Estimates for ideal, clean interfaces

* Ibam SiSe₂(010) grown on P4/nmm LaOCl(001): surrogate r2SCAN+rVV10 work of separation per unit area 0.38 J/m2
* Fm-3m LaMg3(110) on P-3m1 Mg3Nb6O11(11-20): surrogate r2SCAN+rVV10 (remark: this method failed a lab check: work of separation) work of separation per unit area 2.26 J/m2
* Pm-3m YPt₃(100) grown on P4/nmm AgLaOS(001): surrogate r2SCAN+rVV10 (remark: this method failed a lab check: work of separation) work of separation per unit area 2.28 J/m2
* P6/mmm YbSi2(11-20) on Fddd TiSi2(001): surrogate r2SCAN+rVV10 work of separation per unit area 2.2 J/m2
* Fm-3m NaI(100) grown on F-43m ScNiSb(110): surrogate r2SCAN+rVV10 work of separation per unit area 0.46 J/m2
* Os(0001) on TiO2(101) (rutile structure): surrogate r2SCAN+rVV10 (remark: this method failed a lab check: a work of adhesion's change between two substrates) interface separation energy 1.63 J/m2
* Pa-3 RuS₂(100) grown on Fd-3m Co₃O₄(100): surrogate r2SCAN+rVV10 work of separation per unit area 2.14 J/m2
* R-3c GaF₃(10-14) grown on P4₁2₁2 SiO₂(100): surrogate r2SCAN+rVV10 work of separation per unit area 2.58 J/m2
* Fm-3m Pd(100) grown on I4/mmm Pt₂Si(101): surrogate r2SCAN+rVV10 work of separation per unit area 3.26 J/m2
* I41/amd Zr9S2(001) on Fm-3m Co(100): surrogate r2SCAN+rVV10 work of separation per unit area 4.04 J/m2
* Pb(001)/CuAl2-structured W₂B(101) interface: surrogate r2SCAN+rVV10 (remark: this method has passed no lab check, and failed one on pairs that react) interface separation energy 2.19 J/m2
* Pm-3m TiIr₃(110) grown on P6₃/mmc CuScO₂(11-20): surrogate r2SCAN+rVV10 (remark: this method failed a lab check: work of separation) work of separation per unit area 2.17 J/m2
* P6₃/mmc Zr(0001) grown on Fm-3m YH₂(111): surrogate r2SCAN+rVV10 work of separation per unit area 2.16 J/m2
* Ni(001)/β-NaFeO2-structured MgSiN₂(100) interface: surrogate r2SCAN+rVV10 (remark: this method failed its lab check) interface separation energy 2.62 J/m2
* P6₃/mmc Ta₂GaC(0001) grown on Pnma SnSe(100): surrogate r2SCAN+rVV10 (remark: this method failed a lab check: work of separation) work of separation per unit area 2.3 J/m2
* Pm-3m Sr₃SnO(110) grown on Cc Cu₂SiS₃(010): surrogate r2SCAN+rVV10 (remark: this method failed a lab check: work of separation) work of separation per unit area 1.49 J/m2
* P6₃/mmc Hf(10-10) grown on C2/m Ta₂Te₃(20-1): surrogate r2SCAN+rVV10 work of separation per unit area 1.67 J/m2
* P6₃/mmc Hf₃Al₃C₅(0001) grown on Aem2 Bi₂TeO₅(100): surrogate r2SCAN+rVV10 (remark: this method failed a lab check: work of separation) work of separation per unit area 1.91 J/m2
* P6/mmm HfB₂(0001) grown on P-42₁m BaTe₃(101): surrogate r2SCAN+rVV10 (remark: this method failed a lab check: work of separation) work of separation per unit area 2.99 J/m2
* C2/m Hf₂Te(100) grown on Pm-3m FeRh(110): surrogate r2SCAN+rVV10 work of separation per unit area 2.53 J/m2
* P-3m1 Ta₂C(0001) grown on I4/mcm CoSn₂(110): surrogate r2SCAN+rVV10 work of separation per unit area 3.63 J/m2
* Fm-3m Ar(100) grown on Ima2 Sr₂In₂O₅(100): surrogate r2SCAN+rVV10 work of separation per unit area 0.14 J/m2
* P4₂/mnm MoO₂(001) grown on Fd-3m YIr₂(100): surrogate r2SCAN+rVV10 work of separation per unit area 2.33 J/m2
* I4/mcm Ta₂B(211) grown on Fm-3m CsF(100): surrogate r2SCAN+rVV10 (remark: this method failed a lab check: work of separation) work of separation per unit area 0.81 J/m2